Ca3ThN3 [Pm-3m]; ML-r2SCAN+rVV10; rigidity modulus 76 GPa